Estimates for ideal, clean interfaces

crystal	theory	remark	work of separation [J/m²]
Mg(0001)/NaTaO3(120) (orthorhombic perovskite structure) interface	ML-estimated r2SCAN+rVV10	this method failed a lab check: a work of adhesion's change between two substrates	0.9
P2_1/m Pt6Si5(001) on Fm-3m Ag(100)	ML-estimated r2SCAN+rVV10	-	2.3
P6_3/mmc Ti2AlN(10-10) on P6/mmm BaAg5(10-10)	ML-estimated r2SCAN+rVV10	-	1.5
Fd-3m TiW(111) [bcc (111)] on Fm-3m Co2FeAl(111)	ML-estimated r2SCAN+rVV10	-	5
Os(0001)/ZnF2(100) (rutile structure) interface	ML-estimated r2SCAN+rVV10	this method has passed no lab check, and failed one on pairs that react	0.9
Fm-3m PbS(110) on P4_12_12 SiO2(100)	ML-estimated r2SCAN+rVV10	-	1.8
C2/m TiO(001) on Im-3 CoSb3(110)	ML-estimated r2SCAN+rVV10	this method failed a lab check: work of separation	2.1
Pnnm FeP2(001) on R-3m CaCN2(11-20)	ML-estimated r2SCAN+rVV10	-	1
Pm-3m VIr3(111) on P-3c1 Mg4Nb2O9(0001)	ML-estimated r2SCAN+rVV10	this method failed a lab check: work of separation	1
Pm-3m PaIr3(111) on Fm-3m Cu(111)	ML-estimated r2SCAN+rVV10	-	3.6
I4/mmm VNi3(112) on Pm-3n Nb3Pt(110)	ML-estimated r2SCAN+rVV10	-	4.6
Pm-3m HoMg(110) on Pm-3m TmIn3(110)	ML-estimated r2SCAN+rVV10	-	2.1